Output of a DFT surrogate for known or invented materials (not simulated directly)

glassy SiO<sub>2</sub>–TiO<sub>2</sub>–SrO (87 mol% SiO<sub>2</sub>, 8 mol% TiO<sub>2</sub>, 5 mol% SrO) by ML-hybrid DFT (HSE06) (remark: a learned potential made the glass) => estimated band gap (tail states included) 4.86 eV
amorphous (SiO₂)₀.₆₃(Al₂O₃)₀.₂₁₂(TiO₂)₀.₁₅₈ by ML-DFT (r2SCAN) (remark: a learned potential made the glass) => estimated band gap (tail states included) 3.10 eV
amorphous Se₁₂S₈₈ (at.%) by ML-r2SCAN+D3 (remark: a learned potential made the glass) => estimated Eg (without band tails) 2.44 eV
amorphous Si₀.₄₅La₀.₄₂Y₀.₁₃O₀.₉₅₄N₀.₅₁₄ by ML-hybrid DFT (HSE06) (remark: a learned potential made the glass) => estimated band gap (tail states included) 4.03 eV
amorphous Si82Ta12Y6 oxide by ML-DFT (r2SCAN) (remark: a learned potential made the glass) => estimated band gap (tail states included) 4.31 eV
amorphous Si41Ta28Ti24La7 oxynitride with 6% N by ML-hybrid DFT (HSE06) (remark: a learned potential made the glass) => estimated band gap (tail states included) 4.08 eV
amorphous Ga₄₅Si₂₁Sb₁₇S₁₇ (at.%) by ML-r2SCAN+D3 (remark: a learned potential made the glass) => estimated Eg (without band tails) 1.48 eV
amorphous Si51Mg21Y16Sc12 oxide by ML-DFT (r2SCAN) (remark: a learned potential made the glass) => estimated band gap (tail states included) 4.49 eV
amorphous Si₂₅Te₂₆Se₄₉ (at.%) by ML-r2SCAN+D3 (remark: a learned potential made the glass) => estimated Eg (without band tails) 1.68 eV
amorphous Ge21Sb20Si15Se25S19 by ML-hybrid DFT (HSE06) (remark: a learned potential made the glass) => estimated Eg (without band tails) 1.83 eV
amorphous (SiO₂)₀.₇₂(MgO)₀.₂₀₄(Al₂O₃)₀.₀₇₅ by ML-DFT (r2SCAN) (remark: a learned potential made the glass) => estimated band gap (tail states included) 4.51 eV
amorphous (SiO₂)₀.₇₂₅(Ta₂O₅)₀.₁₇(MgO)₀.₁₀₅ by ML-DFT (r2SCAN) (remark: a learned potential made the glass) => estimated band gap (tail states included) 3.85 eV
amorphous S48As46Y6 oxynitride with 7% N by ML-DFT (r2SCAN) (remark: a learned potential made the glass) => estimated band gap (tail states included) 3.28 eV
amorphous As₇₇Sb₁₈Te₅ (at.%) by ML-hybrid DFT (HSE06) (remark: a learned potential made the glass) => estimated Eg (without band tails) 1.42 eV
amorphous (SiO₂)₀.₆₆₇(Y₂O₃)₀.₂₂₇(La₂O₃)₀.₁₀₇ by ML-DFT (r2SCAN) (remark: a learned potential made the glass) => estimated band gap (tail states included) 4.58 eV
amorphous Si63Ti30Sc7 oxynitride with 35% N by ML-hybrid DFT (HSE06) (remark: a learned potential made the glass) => estimated band gap (tail states included) 3.07 eV